According to ML-r2SCAN, Y3La3Rh2Ga (P-62m) has a shear elastic modulus of 17.9 GPa. According to ML-r2SCAN, Pd₈In (I4/mmm, No. 139) has a shear elastic modulus of 46.1 GPa. According to ML-r2SCAN, Sm2Sc2C3 (P21/c) has a shear elastic modulus of 44.5 GPa. At the ML-r2SCAN level, CdScHfS₄ (Imma, No. 74) shows a shear elastic modulus of 26.2 GPa. According to ML-r2SCAN, CrPd2 (Cmcm) has a shear elastic modulus of 61 GPa. According to ML-r²SCAN+rVV10, ordered Si₁.₅Ge₀.₅C (I4̄, No. 82) has a shear elastic modulus of 125 GPa. According to ML-r2SCAN, YNbAlGe₂ (I4̄m2, No. 119) has a shear elastic modulus of 53 GPa. At the ML-r2SCAN level, La₃Mg₄Si₄ (Immm, No. 71) shows a shear elastic modulus of 46.5 GPa.